Machine-learning estimates, not calculations

At the surrogate r²SCAN+rVV10 level, Ga$_2$Te$_5$(100) grown on TlSbTe$_2$(0001) shows a work of separation of 0.34 J/m².
According to surrogate r²SCAN+rVV10, PtSi(101) grown on Zr$_5$Al$_3$C(10$\bar{1}$0) has a work of separation of 3.46 J/m².
According to surrogate r²SCAN+rVV10, Ba$_3$As$_2$O$_8$(0001) grown on Rb$_2$Se(111) has a work of separation of 0.78 J/m².
According to surrogate r²SCAN+rVV10, P63/mmc La(0001) on Pm-3m Ba3SnO(100) has a work of separation of 1.37 J/m².
According to surrogate r²SCAN+rVV10, BaMg$_2$P$_2$(0001) grown on KInTe$_2$(100) has a work of separation of 0.41 J/m².
At the surrogate r²SCAN+rVV10 level, Ni$_3$Sn$_4$(100) grown on AgBr(100) (remark: this method failed a lab check: work of separation) shows a work of separation of 1.48 J/m².
At the surrogate r²SCAN+rVV10 level, hexagonal Co(0001) grown on CaZnF$_4$(101) (remark: this method failed a lab check: work of separation) shows a work of separation of 0.98 J/m².
According to surrogate r²SCAN+rVV10, ScNi$_2$(100) grown on ThS$_2$(011) (remark: this method failed a lab check: work of separation) has a work of separation of 2.01 J/m².
According to surrogate r²SCAN+rVV10, Mg(10$\bar{1}$0) grown on SrMoO$_4$(001) (remark: this method failed a lab check: work of separation) has a work of separation of 0.61 J/m².
At the surrogate r²SCAN+rVV10 level, Cr(100) grown on Ta$_3$AlC$_2$(0001) shows a work of separation of 3.76 J/m².
According to surrogate r²SCAN+rVV10, P63/mmc ScTe(10-13) on P-3m1 CaZn2As2(0001) (remark: this method failed a lab check: work of separation) has a work of separation of 1.27 J/m².
At the surrogate r²SCAN+rVV10 level, P4/mmm NbRu(101) on I4/mmm NbPd3(001) shows a work of separation of 4.54 J/m².
According to surrogate r²SCAN+rVV10, P42/mnm IrO2(101) on P4/mmm CuAu(001) has a work of separation of 2.69 J/m².
At the surrogate r²SCAN+rVV10 level, cubic C(110) grown on MgI$_2$(0001) shows a work of separation of 0.32 J/m².
At the surrogate r²SCAN+rVV10 level, ScAl$_3$(100) grown on CdGeAs$_2$(100) (remark: this method failed a lab check: work of separation) shows a work of separation of 1.57 J/m².
At the surrogate r²SCAN+rVV10 level, P-3m1 CaMg2Bi2(0001) on P63/mmc MnTe(10-12) shows a work of separation of 0.66 J/m².
At the surrogate r²SCAN+rVV10 level, Ho(0001) grown on NbSb$_2$(10$\bar{1}$) shows a work of separation of 2.51 J/m².
At the surrogate r²SCAN+rVV10 level, Pnma Pt3Ge2(100) on P-3m1 Ho2O2Se(0001) (remark: this method failed a lab check: work of separation) shows a work of separation of 1.28 J/m².
At the surrogate r²SCAN+rVV10 level, Rh(001) on C(110) (diamond structure) (remark: this method failed its lab check) shows a work of separation of 5.17 J/m².
According to surrogate r²SCAN+rVV10, ThP(100) grown on CaZrO$_3$(010) (remark: this method failed a lab check: work of separation) has a work of separation of 1.89 J/m².
According to surrogate r²SCAN+rVV10, Im-3m Mo(110) on Pm-3m Sc3InN(100) has a work of separation of 3.46 J/m².
At the surrogate r²SCAN+rVV10 level, BP(111)B grown on AgAlO$_2$(10$\bar{1}$0) shows a work of separation of 1.04 J/m².
At the surrogate r²SCAN+rVV10 level, Ge(100) grown on Zn$_2$SiO$_4$(11$\bar{2}$0) shows a work of separation of 1.35 J/m².
According to surrogate r²SCAN+rVV10, ZrH$_2$(112) grown on RbBr(100) (remark: this method failed a lab check: work of separation) has a work of separation of 0.72 J/m².
At the surrogate r²SCAN+rVV10 level, ErAs(100) grown on Ti$_3$InN(110) shows a work of separation of 2.59 J/m².
According to surrogate r²SCAN+rVV10, Fm-3m Fe3Al(100) on I-42d MgGeAs2(110) (remark: this method failed a lab check: work of separation) has a work of separation of 2.28 J/m².
According to surrogate r²SCAN+rVV10, Ru(10$\bar{1}$0) grown on ScTaO$_4$(110) (remark: this method failed a lab check: work of separation) has a work of separation of 1.55 J/m².
According to surrogate r²SCAN+rVV10, NiSb(10$\bar{1}$0) grown on Ca$_3$BN$_3$(110) (remark: this method failed a lab check: work of separation) has a work of separation of 1.17 J/m².
According to surrogate r²SCAN+rVV10, TaIr$_3$(100) grown on KO(110) (remark: this method failed a lab check: work of separation) has a work of separation of 1.42 J/m².
According to surrogate r²SCAN+rVV10, Mo$_5$Si$_3$(110) grown on LaPb$_3$(110) has a work of separation of 2.32 J/m².
At the surrogate r²SCAN+rVV10 level, HoTl(100) grown on ZrRh$_3$(100) shows a work of separation of 4.51 J/m².
At the surrogate r²SCAN+rVV10 level, Yb(100) grown on HfIr$_3$(100) shows a work of separation of 3.45 J/m².